Zr3Ag3Pd3O10 (112) in Cmmm / ML-r2SCAN / adsorption energy of N by r2SCAN: 1.23 eV
Co16Ni3B3 (10-1) in C2/m / ML-r2SCAN / surface energy: 2.51 J/m²
amorphous Ge61Te9Se30 (at.%) / ML-r2SCAN+rVV10 (remark: a learned potential made the glass) / formation energy: 0.00 eV/atom
HfRh2Zn in Fm-3m / ML-r2SCAN / shear modulus: 83 GPa
Fe6B5Mo2P9O42 in P1 / ML-r2SCAN / static permittivity: 8.2
PbZrO3/PbZrxTi1−xO3 (x = 0.5) (substrate: BaZrO3(001)) / an ML model of a dielectric-dependent hybrid+SOC (remark: this method failed a lab check) / electron barrier from the first layer into the second: -0.27 eV
Ag2MgPdO4 in P2/m, at 300 K / ML-r2SCAN+U / isotopically pure lattice thermal conductivity: 24.6 W/(m K)
YbMg4Sc2Rh4 in P-43m / ML-PBEsol / resistivity at 300 K: 21.3 μΩ cm
cubic pyrochlore Ca2Nb2O7(110) grown on cubic ZnTe(110) / ML-r2SCAN+rVV10 with HSE06 band edges / valence offset (film less substrate): -1.91 eV
Y5CuAl4 (101) in P4/mmm / ML-r2SCAN / work function: 3.36 eV
Na6O(PO4)Cl in F-43m / ML-r2SCAN / shear modulus: 21.2 GPa
HfTe2/arsenene monolayer junction / ML-r2SCAN+rVV10 / unrelaxed work of separation: 0.22 J/m²
a-SiO2/(Ca,Lu)O_x/a-HfO2 (Ca:Lu = 75:25 in the interlayer) / ML-r2SCAN (remark: a learned potential made the glass; this method failed a lab check; the HfO2 is largely crystalline) / threshold shift: -0.737 V
InAcCeO6 in P-31c / ML-r2SCAN+U / energy of formation: -2.77 eV per atom
SrYBiC4O8 in C2/c / ML-r2SCAN / predicted band gap: 3.00 eV
NiCu2Sn4 in C2/m / ML-r2SCAN / predicted band gap: 0.00 eV
TiMn6Ge6 in P6/mmm / ML-r2SCAN / plasma frequency: 2.04 eV
BaFeSn4 (010) in Cmcm / ML-RPBE / surface energy: 0.32 J/m²
cubic GaP(100) grown on orthorhombic AlInN2(010) [wurtzite (10-10)], coincidence cell 3 / ML-r2SCAN+rVV10 with HSE06 band edges / valence offset (film less substrate): 1.13 eV
amorphous Ga13Si11Se76 (at.%) / ML-r2SCAN+D3 (remark: a learned potential made the glass) / predicted gap without tail states: 1.54 eV
Mg3WN4 in Pmn2_1, magnesium–tungsten anti-site defect pair, charge: 0 / ML-r2SCAN / energy to exchange two nearby atoms: 5.02 eV
RbCO2F in P2_1/m / ML-r2SCAN / static permittivity: 4.56
film of V3Pt on ZnTe(110) / ML-r2SCAN with HSE06 band edges (remark: this method failed a lab check) / electron barrier: 1.05 eV
copper cadmium germanium selenide in I-42m, F_{Se}, in the growth that favours it most / ML-r2SCAN with HSE06 band edges (remark: further charges may be stable) / formation energy with Fermi level in mid gap: 1.26 eV